Output of a DFT surrogate for real and hypothetical materials (not first-principles results):

We ran ML-HSE06 with spin–orbit coupling on the InxGa1−xP (x = 0.0625)/Al0.375Ga0.625As0.5P0.5 heterojunction grown on GaAs(001) (remark: this method failed a lab check) and found that its hole barrier from the first layer into the second is 0.07 eV.
We ran ML-HSE06 with spin–orbit coupling on the Zn0.75Mg0.25Se0.25Te0.75/InAs heterojunction grown on GaSb(001) (remark: this method failed a lab check) and found that its hole barrier from the first layer into the second is -0.34 eV.
We ran ML-HSE06 with spin–orbit coupling on Cd0.1875Mg0.8125Te/CdSe0.1875Te0.8125 on GaSb(001) (remark: this method failed a lab check) and found that its hole barrier from the first layer into the second is -0.49 eV.
We ran ML-HSE06 with spin–orbit coupling on the Si1−xGex (x = 0.03125)/Si1−xGex (x = 0.25) heterojunction grown on Ge(001) (remark: this method failed a lab check) and found that its hole barrier from the first layer into the second is -0.10 eV.
We ran ML-HSE06 with spin–orbit coupling on In0.9375Ga0.0625As/In0.375Al0.625As0.5625P0.4375 on GaSb(001) (remark: this method failed a lab check) and found that its hole barrier from the first layer into the second is 0.18 eV.
When the InxGa1−xAs (x = 0.125)/InxAl1−xAs (x = 0.0625) heterojunction grown on Si(001) is calculated with ML-HSE06 with spin–orbit coupling (remark: this method failed a lab check), the hole barrier from the first layer into the second is 0.56 eV.
When the InxGa1−xP (x = 0.125)/Al0.5625Ga0.4375P0.1875Sb0.8125 heterojunction grown on GaAs(001) is calculated with ML-HSE06 with spin–orbit coupling (remark: this method failed a lab check), the hole barrier from the first layer into the second is -1.00 eV.
When the CdS1−xSex (x = 0.5625)/In0.375Al0.625As0.5625Sb0.4375 heterojunction grown on GaSb(001) is calculated with ML-HSE06 with spin–orbit coupling (remark: this method failed a lab check), the hole barrier from the first layer into the second is -1.11 eV.
We ran ML-HSE06 with spin–orbit coupling on the GaAs1−xSbx (x = 0.4375)/In0.5Al0.5As0.3125P0.6875 heterojunction grown on InP(001) (remark: this method failed a lab check) and found that its hole barrier from the first layer into the second is 0.81 eV.
When the InxGa1−xP (x = 0.6875)/Al0.25Ga0.75As0.8125P0.1875 heterojunction grown on AlAs0.9375Sb0.0625(001) is calculated with ML-HSE06 with spin–orbit coupling (remark: this method failed a lab check), the hole barrier from the first layer into the second is -0.27 eV.
When the MgS1−xSex (x = 0.1875)/GaAs1−xSbx (x = 0.5) heterojunction grown on InP(001) is calculated with ML-HSE06 with spin–orbit coupling (remark: this method failed a lab check), the hole barrier from the first layer into the second is -2.35 eV.
When the GaSb/AlAs1−xSbx (x = 0.375) heterojunction grown on InP(001) is calculated with ML-HSE06 with spin–orbit coupling (remark: this method failed a lab check), the hole barrier from the first layer into the second is 0.99 eV.
When the GaAs1−xPx (x = 0.0625)/InxAl1−xAs (x = 0.8125) heterojunction grown on GaSb(001) is calculated with ML-HSE06 with spin–orbit coupling (remark: this method failed a lab check), the hole barrier from the first layer into the second is 0.37 eV.
When the AlAs1−xPx (x = 0.5625)/Al0.125Ga0.875As0.5P0.5 heterojunction grown on GaAs(001) is calculated with ML-HSE06 with spin–orbit coupling (remark: this method failed a lab check), the hole barrier from the first layer into the second is -0.54 eV.
We ran ML-HSE06 with spin–orbit coupling on the GaAs1−xPx (x = 0.0625)/HgxZn1−xS (x = 0.3125) heterojunction grown on GaAs(110) (remark: this method failed a lab check) and found that its hole barrier from the first layer into the second is 1.09 eV.
We ran ML-HSE06 with spin–orbit coupling on the Al0.4375Ga0.5625As0.4375P0.5625/AlxGa1−xAs (x = 0.6875) heterojunction grown on In0.125Ga0.875As(001) (remark: this method failed a lab check) and found that its hole barrier from the first layer into the second is 0.01 eV.
When the AlxGa1−xSb (x = 0.5)/InAs1−xPx (x = 0.5) heterojunction grown on GaSb(001) is calculated with ML-HSE06 with spin–orbit coupling (remark: this method failed a lab check), the hole barrier from the first layer into the second is 0.49 eV.
We ran ML-HSE06 with spin–orbit coupling on the AlAs1−xSbx (x = 0.25)/AlxGa1−xAs (x = 0.75) heterojunction grown on In0.5625Al0.4375P(001) (remark: this method failed a lab check) and found that its hole barrier from the first layer into the second is 0.30 eV.
When InAs/In0.375Al0.25Ga0.375As on InP(001) is calculated with ML-HSE06 with spin–orbit coupling (remark: this method failed a lab check), the hole barrier from the first layer into the second is 0.23 eV.
When the Hg0.125Cd0.875S0.875Se0.125/InAs1−xPx (x = 0.8125) heterojunction grown on AlAs(001) is calculated with ML-HSE06 with spin–orbit coupling (remark: this method failed a lab check), the hole barrier from the first layer into the second is -0.88 eV.
When the Zn0.375Cd0.625S0.5625Se0.4375/InxAl1−xP (x = 0.3125) heterojunction grown on GaAs(001) is calculated with ML-HSE06 with spin–orbit coupling (remark: this method failed a lab check), the hole barrier from the first layer into the second is -0.35 eV.
When InAs0.75P0.25/Al0.625Ga0.375As0.4375Sb0.5625 on InP(001) is calculated with ML-HSE06 with spin–orbit coupling (remark: this method failed a lab check), the hole barrier from the first layer into the second is -0.18 eV.
We ran ML-HSE06 with spin–orbit coupling on the CdS1−xSex (x = 0.375)/InxAl1−xAs (x = 0.9375) heterojunction grown on InAs0.3125P0.6875(001) (remark: this method failed a lab check) and found that its hole barrier from the first layer into the second is -1.12 eV.
We ran ML-HSE06 with spin–orbit coupling on the GaAs1−xSbx (x = 0.5625)/Al0.5625Ga0.4375As0.4375Sb0.5625 heterojunction grown on GaAs(001) (remark: this method failed a lab check) and found that its hole barrier from the first layer into the second is 0.25 eV.